Rough figures, taken from calculations and perturbed at random.

The migration barrier in all three dimensions for interstitial bromine diffusion in rhombohedral YOF (1+ charge state), according to approximate HSE06, is about 1.7 eV.
According to approximate r2SCAN, the migration barrier height along [1 0 0] for migration of the C(O)–V(O) pair in zircon-type HfSiO4 (neutral charge state) (remark: In r2SCAN a form with the empty site further from the guest, or the host further rearranged, lies up to 0.8 eV below the lowest compact form) equals 2.0 eV.
In approximate r2SCAN, the migration barrier in all three dimensions associated with migration of the N(S)–V(S) pair in zincblende ZnS (1+ charge state) is about 3.03 eV.
Question: For interstitial nitrogen diffusion in Ge (1- charge state) (remark: At the lowest form or the saddle a carrier is only weakly bound, and spreads over much of the supercell), what is the migration barrier in all three dimensions in approximate r2SCAN? Answer: about 1.0 eV.
For migration of the As(Si)–V(Si) pair in 3C-SiC (neutral charge state, unpaired electrons: 1), the migration barrier in all three dimensions at the approximate r2SCAN level of theory is 4.39 eV.
Using approximate HSE06, we find that the migration barrier in all three dimensions for Ru migration by the interstitial mechanism in Sc2O3 (Ia-3, bixbyite, charge +1, unpaired electrons: 1) is 1.7 eV.
For reference, the approximate HSE06 migration barrier in all three dimensions for migration of the Zn(Ga)–V(Ga) pair in GaSb (4- charge state) (remark: The guest and the vacancy have formal charges of one sign, so they may repel, and be kept together only by the definition) is about 1.3 eV.
[approximate HSE06] The migration energy barrier E_m parallel to the (0 0 1) plane for Cr migration by the interstitial mechanism in SiC (P63mc, 4H, charge 0) (remark: At the highest saddle the closed shell isn't the lowest electronic state; If the spin changes on the way, to 2 unpaired electrons, the barrier in r2SCAN in the smaller cell could be as low as 3.01 eV; If the spin changes on the way, to 4 unpaired electrons, the barrier in r2SCAN could be as low as 2.60 eV; If the spin changes on the way, to 4 unpaired electrons, the barrier in HSE06 could be as low as 2.50 eV) is 3.69 eV.
Using approximate r2SCAN, we find that the migration barrier in all three dimensions for interstitial germanium diffusion in bixbyite Y2O3 (neutral charge state) is 0.58 eV.
Note on migration of the Mn(Ni)–V(Ni) pair in orthorhombic NiSi: migration barrier in all three dimensions with approximate r2SCAN is about 3.10 eV.
We report the approximate HSE06 migration barrier height along [0 0 1] for migration of the Sn(Ge)–V(Ge) pair in rutile GeO2 (4- charge state) as 3.2 eV.
